Within ML-HSE06, C_O in ZnAs2O4 [#14] (remark: further charges may be stable) is found to have a (0/-) defect level above the top of the valence band of 2.51 eV.

P vacancy in Na2GeP2 [Ibam] was studied in ML-DD-RSH-CAM (remark: further charges may be stable), where its (0/-) defect level above the top of the valence band equals 1.34 eV.

Within ML-r2SCAN with HSE06 band edges, As_Si in HgMgSi2P4 [#82] (remark: further charges may be stable) is found to have a (0/-) defect level above the top of the valence band of 1.87 eV.

Within ML-r²SCAN, Al_Sn in SnO2 [#136] (remark: further charges may be stable) is found to have a (0/-) defect level above the top of the valence band of 0.89 eV.

Li_Sr in Zn2CuSr2P3 [#194] was studied in ML-r2SCAN with HSE06 band edges (remark: further charges may be stable), where its (0/-) defect level above the top of the valence band equals 0.03 eV.

Within ML-r²SCAN, B on Si's site in ZrSiO4 [I41/amd] (remark: further charges may be stable) is found to have a (0/-) defect level above the top of the valence band of 1.18 eV.

O_i in TiCuO2 [#194] was studied in ML-r2SCAN with HSE06 band edges (remark: further charges may be stable), where its (0/-) defect level above the top of the valence band equals 0.76 eV.

C_S in CoZnS2 [#26] was studied in ML-HSE06 (remark: further charges may be stable), where its (0/-) defect level above the top of the valence band equals 1.11 eV.

Va_N in SrGeN2 [#13] was studied in ML-r2SCAN with HSE06 band edges (remark: further charges may be stable), where its (0/-) defect level above the top of the valence band equals 2.48 eV.

Yb_Ge in orthoenstatite-type MgGeO3 was studied in ML-r2SCAN with HSE06 band edges (remark: further charges may be stable), where its (0/-) defect level above the top of the valence band equals 2.63 eV.

Within ML-DD-RSH-CAM, O vacancy in Na2ZrSi2O7 [I-4m2] (remark: further charges may be stable) is found to have a (0/-) defect level above the top of the valence band of 7.91 eV.

Within ML-HSE06, Ge on As's site in CaGa2As2 [R-3m] (remark: further charges may be stable) is found to have a (0/-) defect level above the top of the valence band of 0.00 eV.